At the ML-r²SCAN level, Mo3Lu on amorphous ZrO2 with 2 O/nm² between them (remark: a learned potential made the glass) shows a work per unit area to separate the interface without relaxation of 3.90 J/m².

According to ML-r²SCAN, Cr3CoCuTe6 (P312) has a G of 28.3 GPa.

According to ML-r2SCAN+rVV10 with HSE06 band edges, a bromine vacancy (VBr) in ordered ZnBr0.5Cl1.5 (R-3m) (remark: further charges may be stable) has an E(+1/0) - E_VBM of 3.58 eV.

According to ML-r2SCAN+rVV10, Fe(110) on BeO(11−20) (wurtzite structure) (remark: this method failed a lab check) has an ideal work of separation of 1.10 J/m².

At the ML-r2SCANh level, HfMgN2 (P3m1) shows an ε∞ of 5.92.

At the ML-r²SCAN level, Sn3Ca9O (P-3m1) shows a bulk modulus B0 of 38.8 GPa.

At the ML-r2SCAN+rVV10 with HSE06 band edges level, monoclinic PbTi3O7(001) covered by cubic Al(100) (remark: this method failed a lab check) shows a ΦBn of 0.55 eV.

According to an ML model of a learned potential, amorphous Ge21Sb24S55 has a ρ_mass of 3.70 g/cc.

At the ML-r²SCAN level, the (001) facet of Nb12Cu10Mo3As15Au5 (P4/nmm) shows a r2SCAN-calculated oxygen adsorption energy ΔE_O of 1.88 eV.

At the ML model of the study of adsorption in HSE06 (starting from r2SCAN's structures) level, the (112) surface of GdRu2Si (Cmcm) shows a HSE06-calculated hydrogen adsorption energy ΔE_H of -1.10 eV.

According to ML-r2SCAN+rVV10 with HSE06 band edges, rhombohedral Sb2Te2Se(0001) covered by tetragonal Ta5Ge3(211) (remark: this method failed a lab check) has a ΦBn of -0.14 eV.

At the ML-r2SCAN+U and HSE06 level, Rh2SnNiCo2F16 (P1) shows an ε∞ of 2.65.